Values estimated by a neural network.

formula	theory	remark	result
In0.6875Al0.25Ga0.0625P/InAs1−xPx (x = 0.875) heterojunction on In0.3125Ga0.6875As(001)	ML-HSE06 + SOC	this method failed a lab check	CBO (InAs0.125P0.875 relative to In0.6875Al0.25Ga0.0625P) -0.4 eV
CdxMg1−xS (x = 0.1875)/MgS1−xSex (x = 0.1875) heterojunction on Al0.5Ga0.5P(110)	ML-HSE06 + SOC	this method failed a lab check	CBO (MgS0.8125Se0.1875 relative to Cd0.1875Mg0.8125S) 0.3 eV
In0.5625Ga0.4375As/Al0.1875Ga0.8125As0.625Sb0.375 on GaAs0.5625Sb0.4375(001)	ML-HSE06 + SOC	this method failed a lab check	CBO (Al0.1875Ga0.8125As0.625Sb0.375 relative to In0.5625Ga0.4375As) 0.6 eV
In0.625Ga0.375As0.375P0.625/In0.5625Al0.4375As0.9375P0.0625 heterojunction on GaAs(110)	ML-HSE06 + SOC	this method failed a lab check	CBO (In0.5625Al0.4375As0.9375P0.0625 relative to In0.625Ga0.375As0.375P0.625) 0.1 eV
In0.3125Al0.375Ga0.3125As/Cd0.5Mg0.5Se0.6875Te0.3125 on InAs(110)	ML-HSE06 + SOC	this method failed a lab check	CBO (Cd0.5Mg0.5Se0.6875Te0.3125 relative to In0.3125Al0.375Ga0.3125As) 0.5 eV
AlxGa1−xSb (x = 0.8125)/In0.5625Al0.4375As0.75Sb0.25 heterojunction on InP(110)	ML-HSE06 + SOC	this method failed a lab check	CBO (In0.5625Al0.4375As0.75Sb0.25 relative to Al0.8125Ga0.1875Sb) -0.2 eV
AlxGa1−xAs (x = 0.0625)/InP heterojunction on InP(110)	ML-HSE06 + SOC	this method failed a lab check	CBO (InP relative to Al0.0625Ga0.9375As) 0.2 eV
In0.5Al0.1875Ga0.3125As/InxAl1−xSb (x = 0.375) heterojunction on InP(110)	ML-HSE06 + SOC	this method failed a lab check	CBO (In0.375Al0.625Sb relative to In0.5Al0.1875Ga0.3125As) 0.6 eV
Zn0.4375Mg0.5625S0.25Se0.75/AlAs0.75Sb0.25 on Ge(001)	ML-HSE06 + SOC	this method failed a lab check	CBO (AlAs0.75Sb0.25 relative to Zn0.4375Mg0.5625S0.25Se0.75) 0.0 eV
CdxMg1−xS (x = 0.9375)/InxAl1−xAs (x = 0.1875) heterojunction on InP(110)	ML-HSE06 + SOC	this method failed a lab check	CBO (In0.1875Al0.8125As relative to Cd0.9375Mg0.0625S) 0.8 eV
InAs1−xPx (x = 0.4375)/GaSb heterojunction on GaSb(001)	ML-HSE06 + SOC	this method failed a lab check	CBO (GaSb relative to InAs0.5625P0.4375) 0.7 eV
CdS0.625Te0.375/Al0.4375Ga0.5625As on GaSb(001)	ML-HSE06 + SOC	this method failed a lab check	CBO (Al0.4375Ga0.5625As relative to CdS0.625Te0.375) 0.3 eV
ZnTe/Zn0.625Mg0.375Te on MgS0.75Te0.25(001)	ML-HSE06 + SOC	this method failed a lab check	CBO (Zn0.625Mg0.375Te relative to ZnTe) -0.1 eV
In0.4375Al0.4375Ga0.125As/MgS0.125Se0.875 on InP(110)	ML-HSE06 + SOC	this method failed a lab check	CBO (MgS0.125Se0.875 relative to In0.4375Al0.4375Ga0.125As) 0.5 eV
ZnS0.25Se0.4375Te0.3125/InxGa1−xAs (x = 0.5) heterojunction on GaAs(001)	ML-HSE06 + SOC	this method failed a lab check	CBO (In0.5Ga0.5As relative to ZnS0.25Se0.4375Te0.3125) -0.6 eV
Ge/InxGa1−xAs (x = 0.6875) heterojunction on GaSb(001)	ML-HSE06 + SOC	this method failed a lab check	CBO (In0.6875Ga0.3125As relative to Ge) -0.1 eV
Al0.625Ga0.375As0.375P0.625/Al0.9375Ga0.0625As on GaAs0.25P0.75(001)	ML-HSE06 + SOC	this method failed a lab check	CBO (Al0.9375Ga0.0625As relative to Al0.625Ga0.375As0.375P0.625) -0.1 eV
Al0.4375Ga0.5625Sb/In0.6875Al0.1875Ga0.125As on InAs0.8125P0.1875(110)	ML-HSE06 + SOC	this method failed a lab check	CBO (In0.6875Al0.1875Ga0.125As relative to Al0.4375Ga0.5625Sb) -1.0 eV
InxAl1−xAs (x = 0.625)/In0.5625Al0.4375As0.75P0.25 heterojunction on GaAs0.875Sb0.125(001)	ML-HSE06 + SOC	this method failed a lab check	CBO (In0.5625Al0.4375As0.75P0.25 relative to In0.625Al0.375As) 0.2 eV
AlAs1−xSbx (x = 0.25)/InxAl1−xP (x = 0.5) heterojunction on InP(001)	ML-HSE06 + SOC	this method failed a lab check	CBO (In0.5Al0.5P relative to AlAs0.75Sb0.25) -0.1 eV
Al0.0625Ga0.9375P0.375Sb0.625/In0.5Ga0.5As on GaAs0.5625Sb0.4375(110)	ML-HSE06 + SOC	this method failed a lab check	CBO (In0.5Ga0.5As relative to Al0.0625Ga0.9375P0.375Sb0.625) -0.7 eV
Si0.34375Ge0.65625/GaAs0.875Sb0.125 on GaAs(001)	ML-HSE06 + SOC	this method failed a lab check	CBO (GaAs0.875Sb0.125 relative to Si0.34375Ge0.65625) 0.0 eV
InxAl1−xAs (x = 0.625)/InAs1−xPx (x = 0.875) heterojunction on In0.3125Ga0.6875As(110)	ML-HSE06 + SOC	this method failed a lab check	CBO (InAs0.125P0.875 relative to In0.625Al0.375As) -0.1 eV
Si1−xSnx (x = 0.1875)/Si1−xGex (x = 0.53125) heterojunction on Si0.75Ge0.25(110)	ML-HSE06 + SOC	this method failed a lab check	CBO (Si0.46875Ge0.53125 relative to Si0.8125Sn0.1875) 0.3 eV
Mg0.375Cd0.125Zn0.5O/AlxGa1−xN (x = 0.5) heterojunction on GaN(10−10)	ML-HSE06 + SOC	this method failed a lab check	CBO (Al0.5Ga0.5N relative to Mg0.375Cd0.125Zn0.5O) 0.7 eV
AlAs/AlAs0.75P0.25 on GaP(001)	ML-HSE06 + SOC	this method failed a lab check	CBO (AlAs0.75P0.25 relative to AlAs) 0.0 eV
In0.9375Ga0.0625As/In0.8125Ga0.1875As0.625P0.375 on In0.375Al0.625As(001)	ML-HSE06 + SOC	this method failed a lab check	CBO (In0.8125Ga0.1875As0.625P0.375 relative to In0.9375Ga0.0625As) 0.2 eV
In0.25Al0.4375Ga0.3125As0.5P0.5/MgS heterojunction on Zn0.25Mg0.75S(001)	ML-HSE06 + SOC	this method failed a lab check	CBO (MgS relative to In0.25Al0.4375Ga0.3125As0.5P0.5) 0.2 eV
In0.75Ga0.25As0.875Sb0.125/In0.0625Al0.9375As0.125Sb0.875 heterojunction on GaSb(001)	ML-HSE06 + SOC	this method failed a lab check	CBO (In0.0625Al0.9375As0.125Sb0.875 relative to In0.75Ga0.25As0.875Sb0.125) 1.4 eV
InxGa1−xAs (x = 0.125)/AlxGa1−xP (x = 0.6875) heterojunction on GaAs0.125P0.875(001)	ML-HSE06 + SOC	this method failed a lab check	CBO (Al0.6875Ga0.3125P relative to In0.125Ga0.875As) -0.2 eV
GaSb/InAs1−xPx (x = 0.6875) heterojunction on InP(110)	ML-HSE06 + SOC	this method failed a lab check	CBO (InAs0.3125P0.6875 relative to GaSb) -0.5 eV
Si1−xSnx (x = 0.03125)/Ge heterojunction on Si0.5Ge0.5(110)	ML-HSE06 + SOC	this method failed a lab check	CBO (Ge relative to Si0.96875Sn0.03125) 0.4 eV